{"formula": "orthorhombic DyIrGe2", "sg": "Immm", "case": "v_Dy migration, path: the easiest", "xc": "ML-r²SCAN on a learned potential's paths", "migration energy barrier [eV]": 2.59}
{"formula": "monolayer MoSe2 on Ti(11-20)", "xc": "ML-r²SCAN+rVV10", "unrelaxed W_sep [J/m2]": 3.27}
{"formula": "HoTiGe3", "sg": "Cmmm", "xc": "ML-r2SCAN", "formation energy [eV per atom]": -0.64}
{"formula": "monoclinic BaCo3O6", "sg": "C2/m", "xc": "ML-HSE06", "estimated E_gap [eV]": 2.93}
{"formula": "Co73Fe16P11 metallic glass", "xc": "ML-r2SCAN", "remark": "a learned potential made the glass", "volumetric mass density [g cm⁻³]": 8.27}
{"formula": "amorphous Ge52Si32Ta16 oxide", "xc": "ML-r²SCAN+rVV10", "remark": "a learned potential made the glass", "elastic modulus [GPa]": 57}
{"formula": "P-6m2 WC (11-20)/Pmc2_1 AlInN2 (010) [wurtzite (10-10)]", "xc": "ML-r²SCAN+rVV10 with HSE06 band edges", "remark": "this method failed a lab check", "electron Schottky barrier [eV]": 0.32}
{"formula": "β-In0.5Ga1.5O3/β-Al0.25Ga1.75O3 on β-Ga2O3(001)", "xc": "an ML model of a dielectric-dependent hybrid + SOC", "remark": "this method failed a lab check", "conduction band step from the first layer to the second layer [eV]": 0.52}
{"formula": "amorphous Si0.2Ti0.8O2/GaP insulator-semiconductor interface", "xc": "ML-r²SCAN with hybrid band edges", "remark": "a learned potential made the glass; this method failed a lab check", "conduction band step from the semiconductor to the insulator [eV]": 0.40}
{"formula": "orthorhombic Ba6Sr6Te3As4Au9", "sg": "Amm2", "case": "(131)-oriented surface", "xc": "an ML model of the study of adsorption in HSE06+D4 (starting from r²SCAN's structures)", "H* adsorption energy ΔE_ads (hybrid DFT, HSE06+D4) [eV]": -0.41}
{"formula": "Mg6Zn2Sn", "sg": "Immm", "xc": "ML-HSE06", "estimated E_gap [eV]": 0.00}
{"formula": "monoclinic Ag2TiTe3", "sg": "C2/m", "case": "(40-1)-oriented surface", "xc": "an ML model of the study of adsorption in HSE06+D4 (starting from r²SCAN+rVV10's structures)", "O* adsorption energy ΔE_ads (hybrid DFT, HSE06+D4) [eV]": 0.50}